Machine-learning estimates, not calculations

Calculations on Pm-3m TmTl(110) on P6/mmm LaCu2(0001) with ML-estimated r²SCAN+rVV10 yield an ideal work of separation (W_sep) of 2.32 J/m^2.

With ML-estimated r²SCAN+rVV10, we obtain for Ti2AlC(0001) (P63/mmc) deposited on NaHoS2(10-14) (R-3m) (remark: this method failed a lab check: work of separation) an ideal work of separation (W_sep) of 1.86 J/m^2.

Calculations on Ti2O(0001) (P-3m1) deposited on CuI(100) (F-43m) with ML-estimated r²SCAN+rVV10 (remark: this method failed a lab check: work of separation) yield an ideal work of separation (W_sep) of 2.12 J/m^2.

Calculations on Al(100) (Fm-3m) deposited on RuAs2(101) (Pnnm) with ML-estimated r²SCAN+rVV10 (remark: this method failed a lab check: work of separation) yield an ideal work of separation (W_sep) of 2.32 J/m^2.

Calculations on Sb(0001) (R-3m) deposited on Cs2SnCl6(111) (Fm-3m) with ML-estimated r²SCAN+rVV10 (remark: this method failed a lab check: work of separation) yield an ideal work of separation (W_sep) of 0.23 J/m^2.

Calculations on NbSi2(0001) (P6222) deposited on TeO3(0001) (R-3c) with ML-estimated r²SCAN+rVV10 (remark: this method failed a lab check: work of separation) yield an ideal work of separation (W_sep) of 5.22 J/m^2.

Calculations on W(110) on Mo5Si3(101) (W5Si3 structure) with ML-estimated r²SCAN+rVV10 (remark: this method has passed no lab check, and failed one on pairs that react) yield a separation work of 4.99 J/m^2.

With ML-estimated r²SCAN+rVV10, we obtain for LaOBr(001) (P4/nmm) deposited on RbErS2(0001) (R-3m) an ideal work of separation (W_sep) of 0.19 J/m^2.

Calculations on ZrW2(110) (Fd-3m) deposited on CoSi2(110) (Fm-3m) with ML-estimated r²SCAN+rVV10 yield an ideal work of separation (W_sep) of 5.2 J/m^2.

Calculations on ThN(100) (Fm-3m) deposited on NiGe(011) (Pnma) with ML-estimated r²SCAN+rVV10 yield an ideal work of separation (W_sep) of 2.14 J/m^2.

With ML-estimated r²SCAN+rVV10, we obtain for TmMg(100) (Pm-3m) deposited on TaN(100) (Fm-3m) an ideal work of separation (W_sep) of 2.53 J/m^2.

Calculations on ZrTe(10-11) (P-6m2) deposited on K2Pt(110) (Fm-3m) with ML-estimated r²SCAN+rVV10 (remark: this method failed a lab check: work of separation) yield an ideal work of separation (W_sep) of 1.62 J/m^2.

With ML-estimated r²SCAN+rVV10, we obtain for Fe3O4(110) (Fd-3m) deposited on KNbO3(010) (Amm2) (remark: this method failed a lab check: work of separation) an ideal work of separation (W_sep) of 2.31 J/m^2.

With ML-estimated r²SCAN+rVV10, we obtain for Mo2C(010) (Pbcn) deposited on TlAgTe(100) (Pnma) (remark: this method failed a lab check: work of separation) an ideal work of separation (W_sep) of 1.78 J/m^2.

Calculations on CoSn(10-10) (P6/mmm) deposited on Zr3AlN(021) (Cmcm) with ML-estimated r²SCAN+rVV10 yield an ideal work of separation (W_sep) of 3.34 J/m^2.

Calculations on NiS(02-21) (R3m) deposited on SiO2(001) (P41212) with ML-estimated r²SCAN+rVV10 (remark: this method failed a lab check: work of separation) yield an ideal work of separation (W_sep) of 1.03 J/m^2.

With ML-estimated r²SCAN+rVV10, we obtain for TiAl(001) (P4/mmm) deposited on ScNiSb(110) (F-43m) (remark: this method failed a lab check: work of separation) an ideal work of separation (W_sep) of 3.17 J/m^2.

With ML-estimated r²SCAN+rVV10, we obtain for ZrPtGe(001) (Pnma) deposited on CdS(10-10) (P63mc) (remark: this method failed a lab check: work of separation) an ideal work of separation (W_sep) of 1.61 J/m^2.

Calculations on the NaF(001) (rock salt structure)/Ca(001) interface with ML-estimated r²SCAN+rVV10 (remark: this method failed a lab check: a work of adhesion's change between two substrates) yield a separation work of 0.37 J/m^2.

With ML-estimated r²SCAN+rVV10, we obtain for GaSb(100) (F-43m) deposited on BaHCl(001) (P4/nmm) an ideal work of separation (W_sep) of 0.43 J/m^2.

With ML-estimated r²SCAN+rVV10, we obtain for TiGe2(010) (Fddd) deposited on Pd(111) (Fm-3m) an ideal work of separation (W_sep) of 3.56 J/m^2.

With ML-estimated r²SCAN+rVV10, we obtain for TiTc(100) (Pm-3m) deposited on P(010) (Cmce) (remark: this method failed a lab check: work of separation) an ideal work of separation (W_sep) of 4.86 J/m^2.

Calculations on TiW(100) (Fd-3m) [bcc (100)] deposited on Nb2B3(010) (Cmcm) with ML-estimated r²SCAN+rVV10 yield an ideal work of separation (W_sep) of 6.25 J/m^2.

Calculations on Ti3Al(0001) (P63/mmc) deposited on Tc(0001) (P63/mmc) with ML-estimated r²SCAN+rVV10 yield an ideal work of separation (W_sep) of 5.08 J/m^2.

Calculations on Pm-3m CoGa(110) on Fm-3m NiO(100) with ML-estimated r²SCAN+rVV10 (remark: this method failed a lab check: work of separation) yield an ideal work of separation (W_sep) of 1.1 J/m^2.

With ML-estimated r²SCAN+rVV10, we obtain for Cr3C2(001) (Pnma) deposited on AgCl(110) (Fm-3m) (remark: this method failed a lab check: work of separation) an ideal work of separation (W_sep) of 1.95 J/m^2.

Calculations on Ag(110) (Fm-3m) deposited on CdBr2(0001) (P63mc) with ML-estimated r²SCAN+rVV10 (remark: this method failed a lab check: work of separation) yield an ideal work of separation (W_sep) of 0.41 J/m^2.

Calculations on SrTiO3(100) (Pm-3m) deposited on ZnSnP2(100) (I-42d) with ML-estimated r²SCAN+rVV10 yield an ideal work of separation (W_sep) of 0.59 J/m^2.

With ML-estimated r²SCAN+rVV10, we obtain for C2/m Pt3Si(11-1) on R-3 La4Ti3O12(01-12) (remark: this method failed a lab check: work of separation) an ideal work of separation (W_sep) of 1.9 J/m^2.

Calculations on the BeO(10−10) (wurtzite structure)/Pb(111) interface with ML-estimated r²SCAN+rVV10 (remark: this method failed a lab check: a work of adhesion's change between two substrates) yield a separation work of 0.4 J/m^2.

Calculations on CaSe(100) (Fm-3m) deposited on MgAl2C2(0001) (P-3m1) with ML-estimated r²SCAN+rVV10 yield an ideal work of separation (W_sep) of 0.6 J/m^2.

Calculations on Cu3Au(111) (Pm-3m) deposited on Cr3Si(111) (Pm-3n) with ML-estimated r²SCAN+rVV10 yield an ideal work of separation (W_sep) of 3.49 J/m^2.